Estimates, from a fitted model

For each compound: ML-estimated thermal conductivity [W/(m K)]; ML-estimated highest optical mode frequency [THz]
Na2In1.4Pd0.6Sb3, 1.08 6.66
Se4WZn2, 2.67 8.97
KYTe2, 2.20 5.00
Zr0.896Hf0.224Ir0.98Sb0.9, 5.7 6.73
Nb3Sn0.8Au0.2, 9.2 7.47
F4LuNa, 3.97 13.4
Al2CuS4, 2.37 13.5
N4Ti3 (P63/m, no. 176), 7.5 22.4
Cu0.0495Ag0.0005TiS2, 3.95 11.5
Bi2YZn2, 2.30 5.73
Pb0.0302Ca0.9778Mg0.984Fe0.005Mn0.003C2O6, 5.2 44.4
AsMnP2S9Tl4, 0.66 17.5
Hg2LiO4P, 1.38 31.4
Mo2PtO7, 4.41 28.8
Ag0.05Pb0.95Se (Fm-3m, no. 225), 1.31 1.43
CsSe2Tb, 1.58 5.37
Gd3Pt2Rh3Zr3, 7.9 6.63
As2Cr, 6.4 9.55
Ga3Se4 (C2/m, no. 12), 2.47 9.07
Co1.6CuSn0.4S4, 3.13 11.8
Ca0.95MgSc0.05Si2O6, 6.1 32.0
Sc2Ge2O7, 7.2 28.6
Ca2Sb2Zn, 1.44 6.78
MnSbY, 2.86 6.31
Li3N0.85O0.15, 5.4 20.8
Ho3SbO7, 1.70 24.1
CrSnTe3, 1.20 7.48
Bi4Pd3, 15.7 4.92
Sr4GdB3O10, 1.53 38.0
Mg4O13Se2Zn11, 6.0 17.6
SiSb2Cd (I-42d), 4.58 10.1
Ga2O5Si, 6.5 32.6